Machine-learning estimates, not calculations

Task: estimate the ML-estimated HSE06 result for the nearest-neighbour configuration of Y on the Al sublattice and the Li_Al substitutional defect in theta-Al2O3 (space group C2/m).
Answer: binding energy of the complex formed via Li_Al(0) + Y_Al(0) → Li_Al–Y_Al(0) 0.53 eV

Q: What does estimated HSE06 give for a nearest-neighbor pair of Ca at a Zr site and Be substituting for Zr in m-ZrO2?
A: The binding energy (attraction positive) for Be_Zr(+1) + Ca_Zr(0) → Be_Zr–Ca_Zr(+1) is 1.48 eV.

Q: What does surrogate HSE06 give for the Sn_Si-Cr_i pair in α-quartz SiO2?
A: The energy lowering upon pairing, Sn_Si(0) + Cr_i(0) → Sn_Si–Cr_i(0) is 1.58 eV.

Task: estimate the ML-estimated HSE06 result for the Se_S substitutional defect directly beside the As-on-S substitution in molybdenite (MoS2) (space group P63/mmc).
Answer: binding energy for E_F pinned at mid-gap -0.07 eV

Q: What does surrogate HSE06 give for the nearest-neighbour pair of B on the Si sublattice and S at a site normally held by Si in silicon?
A: The binding energy (positive if they attract) (between neutral defects) is 1.4 eV.

Q: What does estimated HSE06 give for the Mg_Si-Sb_Si pair in β-Si3N4?
A: The pair binding energy at total charge 0 is 0.75 eV.

Q: What does ML-predicted HSE06 give for the first-neighbour pair formed by Cd at a site normally held by Ga and N at a site normally held by Ga in wurtzite GaN (space group P63mc)?
A: The binding energy (attraction positive) for Cd_Ga(-1) + N_Ga(0) → Cd_Ga–N_Ga(-1) is 0.5 eV.

Task: estimate the ML-predicted HSE06 result for a complex of a substitutional As impurity at the O site and interstitial vanadium in periclase (magnesium oxide).
Answer: E_bind for EF = Ev + Eg/2 (positive = bound) 1.72 eV

Q: What does ML-predicted HSE06 give for the Nb_Ca-Cu_i pair in CaF2 (space group Fm-3m)?
A: The binding energy (positive if they attract) (Nb_Ca(+2) + Cu_i(+2) → Nb_Ca–Cu_i(+4)) is -0.73 eV.

Task: estimate the ML-predicted HSE06 result for the Zr_Sn-V_Sn pair in rutile SnO2.
Answer: fixed-charge binding energy for Zr_Sn(0) + v_Sn(-4) → Zr_Sn–v_Sn(-4) 0.97 eV

Q: What does ML-predicted HSE06 give for substitutional Be on the In site in the first coordination shell of Na substituting for In in ZB InP?
A: The charge-conserving binding energy for Be_In(-1) + Na_In(-2) → Be_In–Na_In(-3) is -0.44 eV.

Task: estimate the ML-predicted HSE06 result for a Na interstitial beside interstitial H in zinc-blende GaAs.
Answer: reaction energy gain for H_i(-1) + Na_i(+1) → H_i–Na_i(0) 0.73 eV

Q: What does ML-estimated HSE06 hybrid DFT give for interstitial F next to interstitial vanadium (V, which isn't a vacancy) in diamond-cubic Ge (space group Fd-3m)?
A: The pair binding energy for (F_{i}–vanadium_{i})[1+] formed from F_{i}[1−] + vanadium_{i}[2+] (positive = bound) is 0.95 eV.

Q: What does ML-predicted HSE06 give for the Ba_Cd-Sn_Cd complex in zinc-blende CdTe?
A: The binding energy, neutral complex from neutral partners is 0.15 eV.

Q: What does estimated HSE06 give for a vanadium interstitial next to a Be interstitial in o-hafnium dioxide (space group Pca2₁)?
A: The binding energy of the complex (isolated defects minus complex) for neutral defects is 0.64 eV.

Q: What does estimated HSE06 give for the Zr-on-Al substitution as a nearest neighbour of As on the N sublattice in wurtzite AlN?
A: The binding energy of the complex formed via As_N(0) + Zr_Al(-1) → As_N–Zr_Al(-1) is 0.69 eV.

Q: What does estimated HSE06 give for the N-on-C substitution with an extra Be atom between lattice sites as its nearest neighbour in 3C-SiC (space group F-43m)?
A: The defect-pair binding energy for N_C(+1) + Be_i(+2) → N_C–Be_i(+3) is -1.11 eV.

Task: estimate the surrogate HSE06 result for the B_Ga substitutional defect and F on the As sublattice on neighbouring sites in CuAu-I ordered InGaAs2 (space group P-4m2) (an ordered alloy).
Answer: pair binding energy for a Fermi level at the conduction band's bottom 0.37 eV

Q: What does ML-HSE06 give for Se substituting for O beside Se on the O site in beta-Ga2O3 (space group C2/m)?
A: The complex binding energy for total charge 0 is 0.13 eV.

Task: estimate the surrogate HSE06 result for substitutional B on the In sublattice paired with P replacing a Ga atom in crystalline InGaZnO4, with Ga and Zn ordered in rows.
Answer: pair binding energy at total charge 0 0.4 eV

Q: What does ML-predicted HSE06 give for I on Sb's site next to interstitial H in zinc-blende GaSb?
A: The equilibrium binding energy at mid-gap is 0.88 eV.

Task: estimate the estimated HSE06 result for a nearest-neighbor pair of a W_Ti substitution and substitutional lithium on the titanium sublattice in rutile (TiO2).
Answer: binding energy of the pair in charge state -2 0.31 eV

Task: estimate the ML-HSE06 result for Ta at a site normally held by B and one Al atom in place of a host B atom side by side in hexagonal BN.
Answer: charge-conserving binding energy for Al_B(0) + Ta_B(-2) → Al_B–Ta_B(-2) 1.25 eV

Task: estimate the ML-estimated HSE06 result for Ag replacing a Zn atom paired with Hf substituting for Zn in wurtzite ZnO.
Answer: binding energy of the complex formed via Ag_Zn(0) + Hf_Zn(+2) → Ag_Zn–Hf_Zn(+2) 0.25 eV